formula & symmetry & case & theory & remark & result \\
\hline
CuTcS₄ & P3₁21, No. 152 & (011̄1) facet & ML-r2SCAN+U+rVV10 & - & specific surface energy 0.29 J m-2 \\
RaSe8 & P-1 & (101) surface & ML-r2SCAN & - & specific surface energy 0.18 J m-2 \\
silicon scandium oxynitride glass (Si₀.₅₂Sc₀.₄₈O₀.₈₉₈N₀.₅₇₄) & - & - & ML-HSE06 & a learned potential made the glass & estimated band gap including tail states 4.09 eV \\
ordered Sc₀.₇₅In₀.₂₅N & R3̄m, No. 166 & (101̄4) facet & ML-r2SCAN+rVV10 & - & specific surface energy 1.47 J m-2 \\
Ag₅Br₂F₅ & P1̄, No. 2 & (001) facet & ML-r2SCAN & - & specific surface energy 0.22 J m-2 \\
LaLuO₃/Ba₀.₅Sr₀.₅Hf₀.₂₅Ti₀.₇₅O₃ heterojunction, strained to Ba₀.₅Pb₀.₅SnO₃ (001) & - & - & an ML model of a dielectric-dependent hybrid + spin-orbit coupling & this method failed a lab check & valence band offset (LaLuO₃ relative to Ba₀.₅Sr₀.₅Hf₀.₂₅Ti₀.₇₅O₃) 0.09 eV \\
Ta–Si–Se glass (31 at.% Ta, 12 at.% Si and 57 at.% Se) & - & - & ML-r2SCAN+rVV10 & a learned potential made the glass & density (d) 7.13 g/cm^3 \\
AlB2-type YSi₂(101̄1) on top of α-Ga(111) & - & - & ML-r2SCAN+rVV10 & this method failed a lab check & ideal work of separation 1.43 J m-2 \\
nickel hexafluorosilicate & R3̄, No. 148 & - & ML-r2SCAN+U & - & me* 28 m_0 \\
AlAs0.625Sb0.375/CdS0.875Se0.125 on InP(001) & - & - & ML-HSE06 + spin-orbit coupling & this method failed a lab check & valence band offset (AlAs₀.₆₂₅Sb₀.₃₇₅ relative to CdS₀.₈₇₅Se₀.₁₂₅) 1.36 eV \\
Gd4V3O4Se5 & R-3m & (0001) surface, from the bulk band edges & ML-HSE06 & - & ionization energy 4.48 eV \\
MgGa₂Te₄ & P4̄2m, No. 111 & - & ML-QSGW & - & estimated VBM–CBM gap 1.99 eV \\
amorphous Co46Al41Zr6P7 & - & - & ML-r2SCAN & a learned potential made the glass & density (d) 5.89 g/cm^3 \\
Cr(110) on a TeO₂(101) substrate & - & - & ML-r2SCAN+rVV10 with HSE06 band edges & - & Schottky barrier to the conduction band 1.63 eV \\
Y₁₃MgZr₃Sn₃ & P4/mmm, No. 123 & (104) facet & ML-r2SCAN+rVV10 & - & workfunction 3.56 eV \\
ordered Sn₀.₂₅Ge₀.₇₅O₂ & Immm, No. 71 & H interstitial (Hᵢ) & ML-r2SCAN with HSE06 band edges & further charges may be stable & ε(0/+1) − Ev 3.25 eV \\